Approximate values: calculated results with some random noise added.

With approximate r2SCAN, the three-dimensional diffusion barrier (upper limit) for He interstitial migration in tin monoxide (SnO) (P4/nmm, tetragonal, charge state 0) is about 2.07 eV.
Evaluating the lowest energy found at a separation of 5.08 Å relative to the nearest-neighbor pair (charge state +2) for Si on In's site next to Sn on In's site in bixbyite In2O3 (Ia-3) with approximate r2SCAN gives about 0.0 eV.
According to approximate HSE06, the binding energy E_b (neutral defects, energy released on pairing) for the B_C–N_C pair in carbon (C) (Fd3̄m) equals 5.4 eV.
The approximate PBE0 number for the (0/2−) charge transition level above the VBM of the V_La–Hᵢ pair in rhombohedral perovskite lanthanum aluminate (remark: the host may rearrange around v_La–H_i(0)) is about 1.1 eV.
If approximate HSE06 is used for the Si₀.₅Ge₀.₅/Si(111) heterojunction with B on an interfacial Ge or Si site (1.95×10¹⁴/cm²) (remark: the alloy is an ordered stand-in), the resulting energy change on moving the impurity from bulk silicon to the interface is -0.35 eV.
Note that the approximate HSE06 with spin–orbit coupling barrier height for electrons going from Si₀.₇₁₈₇₅Ge₀.₂₈₁₂₅ to Ge for the interface of Si₀.₇₁₈₇₅Ge₀.₂₈₁₂₅ with Ge, strained to Ge (001) is about 0.76 eV.
The entry for Ru-vacancy-assisted migration of Ru-site Ti in ruthenium (Ru) records the approximate r2SCAN solute-vacancy binding energy (positive = attractive) as 0.2 eV.
Evaluating the work of separation without relaxation for ML WS₂/ZrSiS with approximate r²SCAN+rVV10 gives 0.63 J m-2.
With approximate r²SCAN+rVV10 with HSE06 band edges, the hole Schottky barrier for tetragonal InGaP₂(100) [zincblende (110)] covered by orthorhombic TiSi(001) (remark: this method failed a lab check: a barrier's change between two metals on one substrate) is about 0.9 eV.
If approximate HSE06 is used for Ge-vacancy-assisted migration of Ge-site Sn in germanium (Ge) (charge state -1, unpaired electrons: 1) (remark: At the lowest form or the saddle a carrier is only weakly bound, and spreads over much of the supercell; The program warned of excitonic_instability at the lowest form or on the highest hop, so an electronic state may not be the lowest), the resulting migration energy (E_m) for three-dimensional transport is 1.23 eV.
